Predictions of a model fitted to DFT for real and hypothetical materials:

Q: What does ML-r²SCAN+rVV10 give for Sb2S3 [P-3m1] (remark: without LO-TO splitting)?
A: The highest Γ-point phonon frequency is 287 cm-1.

Q: What does ML-r²SCAN give for Ba3NaSbRh2O10 [P3m1] (remark: without LO-TO splitting)?
A: The highest Γ-point phonon frequency is 722 cm-1.

Q: What does ML-r²SCAN give for La3AsO7 [C2221] (remark: without LO-TO splitting)?
A: The highest Γ-point phonon frequency is 745 cm-1.

Q: What does ML-r²SCAN0 give for Na4In3O9 [P212121] (remark: without LO-TO splitting)?
A: The highest Γ-point phonon frequency is 848 cm-1.

Task: estimate the ML-r²SCAN result for YO3H3 [P63/m] (remark: without LO-TO splitting).
Answer: highest Γ-point phonon frequency 3775 cm-1

Q: What does ML-r²SCAN+U give for barium manganese titanium oxide (Ba3Mn2TiO9) [Cm] (remark: without LO-TO splitting)?
A: The highest Γ-point phonon frequency is 735 cm-1.

Task: estimate the ML-HSEsol result for Ba6Sb2AsI3 [C2/m] (remark: without LO-TO splitting).
Answer: highest Γ-point phonon frequency 142 cm-1

Task: estimate the ML-r²SCAN result for hafnium iridium arsenide (Hf6IrAs2) [P-62m] (remark: without LO-TO splitting).
Answer: highest Γ-point phonon frequency 218 cm-1